Y(TeO3)F (space group #11); ML-r2SCAN shifted to the HSE06 gap + SOC; real part of the complex refractive index at 589 nm: 1.81
ZnGaAlTeSe3 (space group #1), evaluated at temperature T = 300 K; ML-r2SCAN+rVV10; κ_ph: 8.0 W m⁻¹ K⁻¹
YAs2 (space group #194); ML-DFT-r2SCAN; imaginary part of the interband dielectric function at 5 eV: 10.1
Pd3Zn4 (space group #166); ML-r2SCAN+rVV10; average volume per atom: 14.6 Å^3/atom